crystal & space group & case & method & remark & result \\
\hline
Al(001) on Na2O(111) (antifluorite structure) & - & - & ML-r²SCAN+rVV10 with HSE06 band edges & - & φ$_{Bn}$ 2.53 eV \\
Na$_{2}$In$_{2}$GeSe$_{6}$ & P$\bar{6}$m2 & - & ML-r²SCAN & - & r2SCAN high-frequency relative permittivity 6.50 \\
Al$_{0.75}$Ga$_{0.25}$As$_{0.0625}$Sb$_{0.9375}$/In$_{0.625}$Al$_{0.375}$As$_{0.75}$Sb$_{0.25}$ interface (substrate: InP(001)) & - & - & ML-HSE06 + spin-orbit coupling & this method failed a lab check & E$_{c}$(second layer) - E$_{c}$(first layer) -0.54 eV \\
ZnPtTe4 & P2/m & - & ML-r²SCAN+rVV10 & - & estimated band gap E$_{g}$ 0.00 eV \\
Li2SnGeBr6 & P21 & - & ML-r²SCAN+rVV10 & - & electron effective mass 0.92 m₀ \\
Sr$_{9}$Dy$_{3}$Al$_{6}$Ag$_{3}$As$_{16}$ & Pmmn & - & ML-r²SCAN+rVV10 & - & hole effective mass m$_{h}$* 0.43 m₀ \\
SrGa$_{2}$O$_{4}$ & P2$_{1}$/c & La-on-Sr substitution (La$_{Sr}$) & ML-r²SCAN with HSE06 band edges & further charges may be stable & (+/0) defect level above the top of the valence band 4.70 eV \\
V$_{4}$RuN$_{2}$ & P$\bar{6}$2m & Ru–N antisite pair, charge: 0 & ML-r²SCAN & - & energy cost of swapping two nearby atoms 3.10 eV \\
amorphous Si75Ta25 oxide & - & - & ML-r²SCAN & a learned potential made the glass & static relative permittivity ε$_{r}$ 5.89 \\
LaTiSe & P2$_{1}$3 & - & ML-PBEsol + spin-orbit coupling & - & bulk resistivity at room temperature 147 μΩ·cm \\
R-3m Bi(01-15) on I4/mmm Sr3Ti2O7(001) & - & - & ML-r²SCAN+rVV10 with HSE06 band edges & this method failed a lab check & φ$_{Bn}$ 1.75 eV \\
ordered Cs$_{0.5}$Rb$_{0.5}$SnP & P2$_{1}$/c & - & ML-HSEsol & without LO-TO splitting & ω$_{max}$(Γ) 337 cm^-1 \\
Cd2FeNbO6 & R3 & - & ML-HSE06 & - & estimated band gap E$_{g}$ 3.72 eV \\
Ba3Al2Hg4 & P-1 & - & ML-PBEsol & - & enthalpy of formation -0.41 eV/atom \\
Ba3Al2As4 & Pnma & - & ML-r²SCAN+rVV10 & - & electron effective mass 1.07 m₀ \\
a-Nb$_{22}$P$_{63}$Te$_{15}$ & - & - & ML-r²SCAN & a learned potential made the glass; the modulus is about 15% above a fully relaxed glass's & tensile modulus 62 GPa \\
Cs$_{15}$Ga$_{6}$Sn$_{3}$Sb$_{3}$P$_{14}$ & Pnma & - & ML-r²SCAN+rVV10 & - & enthalpy of formation -0.59 eV/atom \\
Na$_{4}$BaSrCaSi$_{2}$N$_{6}$ (001) & C2 & - & ML-r²SCAN & - & ionisation energy 1.61 eV \\
Rb6SnCl8 & R-3 & Cl vacancy & ML-r²SCAN+rVV10 with HSE06 band edges & further charges may be stable & acceptor ionization energy (0/−) 3.73 eV \\
a-As$_{42}$Ge$_{6}$S$_{47}$Si$_{5}$ & - & - & ML-HSE06 & a learned potential made the glass & estimated energy gap excluding band tails 2.44 eV \\
silicon(100)–cobalt distannide interface, with interfacial Au & - & - & ML-r²SCAN & - & specific interface energy γ$_{i}$ 0.59 J/m^2 \\
La2(CO3)3 & I213 & interstitial O, in the growth that favours it most & ML-r²SCAN with HSE06 band edges & further charges may be stable & defect formation enthalpy with the Fermi energy at midgap 1.98 eV \\
TaW$_{2}$B & Cmcm & - & ML-r²SCAN & - & bulk modulus B 317 GPa \\
Cs$_{11}$Rb$_{3}$GeAs$_{6}$ & P$\bar{4}$m2 & - & ML-r²SCAN+rVV10 & - & hole effective mass m$_{h}$* 2.26 m₀ \\
La$_{3}$ZrZn$_{4}$ & P4/mmm & - & ML-r²SCAN & - & shear modulus G 27.4 GPa \\
barium oxide (100) covered by copper tantalum telluride (100) & - & - & ML-r²SCAN+rVV10 with HSE06 band edges & - & E$_{v}$(film) - E$_{v}$(substrate) 0.38 eV \\
AgHgSbSe$_{2}$ & P2$_{1}$/m & - & ML-HSE06 & - & estimated band gap E$_{g}$ 0.21 eV \\
orthorhombic PbZrO$_{3}$ & - & Na-on-Pb substitution (Na$_{Pb}$) & an ML model of the study of a defect (r²SCAN, against HSE06's band edges, with one trapped carrier's self-interaction removed) & further charges may be stable & defect formation enthalpy at mid-gap E$_{F}$ under the growth conditions most favourable to the defect -0.35 eV \\
InAs/GaAs on GaSb(001) & - & - & ML-HSE06 + spin-orbit coupling & this method failed a lab check & E$_{c}$(second layer) - E$_{c}$(first layer) 0.19 eV \\
C$_{7}$H$_{6}$AgNO$_{2}$ & Pna2$_{1}$ & - & ML-r²SCAN+rVV10 & - & electron effective mass 4.0 m₀ \\
SrLaPdSbO$_{6}$ & Pc & neutral O vacancy (V$_{O}$), in the oxygen-rich limit & ML-r²SCAN+U & - & energy of formation 3.39 eV \\
Pt15Zn4Sn & P4/mmm & - & ML-r²SCAN & - & shear modulus G 74 GPa \\